These calculated values have been blurred a little, so none is exact

According to approximate HSE06 hybrid DFT, a Zn_Al-Ca_Al pair in sapphire (Al₂O₃) has a binding energy (positive if they attract) (Ca_Al(-1) + Zn_Al(-1) → Ca_Al–Zn_Al(-2)) of -0.29 eV.
According to approximate HSE06 hybrid DFT, interstitial Ge (Geᵢ) diffusion in scandium oxide Sc₂O₃ in Ia-3 (bixbyite, q=+4) has a migration barrier (in all three dimensions) of 1.59 eV.
At the approximate HSE06 hybrid DFT level, a Hf_Ge-Al_Ge pair in hexagonal GeO₂ shows a transition level above valence band (0/-1) of 1.96 eV.
At the approximate HSE06 hybrid DFT level, B on Si's site next to interstitial Cu in α-quartz SiO2 in P3221 shows a binding energy (positive if they attract) (between neutral defects) of 5.95 eV.